compound; space group; functional; remark; result
AgZn8; C2/m; ML-r2SCAN; -; intraband plasma frequency 8.3 eV
Ir (110) on AlGaN2 (010) [wurtzite (10-10)]; -; ML-r2SCAN+rVV10 with HSE06 band edges; this method failed a lab check; n-type Schottky barrier 2.3 eV